# Estimates from a network trained on simulations for materials that may not exist (not first-principles results)

crystal, theory, remark, work of separation W_sep [J/m²]
double-layer NbNi₂Te₃, ML-r2SCAN+rVV10, this method failed a lab check, 0.357
double-layer Sb₃PdPt₈, ML-r2SCAN+rVV10, this method failed a lab check, 0.566
double-layer TaTcTe₄, ML-r2SCAN+rVV10, this method failed a lab check, 0.346
double-layer VS₃, ML-r2SCAN+rVV10, this method failed a lab check, 0.343
bilayer La2GeBr2 (group 166), ML-r2SCAN+rVV10, this method failed a lab check, 0.204
bilayer TaPd2S2, ML-r2SCAN+rVV10, this method failed a lab check, 0.409
bilayer ZrTeS, ML-r2SCAN+rVV10, this method failed a lab check, 0.283
bilayer CuTe2Br, ML-r2SCAN+rVV10, this method failed a lab check, 0.314
double-layer NbOBr₂, ML-r2SCAN+rVV10, this method failed a lab check, 0.226
double-layer SrNb₂S₄, ML-r2SCAN+rVV10, this method failed a lab check, 0.363
double-layer LuNbSe₄, ML-r2SCAN+rVV10, this method failed a lab check, 0.303
double-layer Ge₂AlSe₃, ML-r2SCAN+rVV10, this method failed a lab check, 0.299
bilayer Bi, ML-r2SCAN+rVV10, this method failed a lab check, 0.374
bilayer YSe3, ML-r2SCAN+rVV10, this method failed a lab check, 0.372
double-layer CuCl(OH), ML-r2SCAN+rVV10, this method failed a lab check, 0.449
bilayer GeTe5, ML-r2SCAN+rVV10, this method failed a lab check, 0.348
bilayer BiAsSe4, ML-r2SCAN+rVV10, this method failed a lab check, 0.270
double-layer WFeCl₅, ML-r2SCAN+rVV10, this method failed a lab check, 0.214
double-layer PbO, ML-r2SCAN+rVV10, this method failed a lab check, 0.352
double-layer (BrO)₂SeO₄, ML-r2SCAN+rVV10, this method failed a lab check, 0.256
bilayer HfOI2, ML-r2SCAN+rVV10, this method failed a lab check, 0.244
double-layer Sb₂AgSe₄, ML-r2SCAN+rVV10, this method failed a lab check, 0.379
double-layer ZnSiO₃, ML-r2SCAN+rVV10, this method failed a lab check, 0.357
double-layer BiAsO₃, ML-r2SCAN+rVV10, this method failed a lab check, 0.372
double-layer NbPdTe₅, ML-r2SCAN+rVV10, this method failed a lab check, 0.357
double-layer YOBr, ML-r2SCAN+rVV10, this method failed a lab check, 0.242
double-layer GeAsSe, ML-r2SCAN+rVV10, this method failed a lab check, 0.272
double-layer TaTi₂Te₃, ML-r2SCAN+rVV10, this method failed a lab check, 0.390
bilayer In2S, ML-r2SCAN+rVV10, this method failed a lab check, 0.403
double-layer Cs₃Si₄Cl, ML-r2SCAN+rVV10, this method failed a lab check, 0.274
double-layer Nb₃WSe₈, ML-r2SCAN+rVV10, this method failed a lab check, 0.371
double-layer CuTe₂Cl, ML-r2SCAN+rVV10, this method failed a lab check, 0.329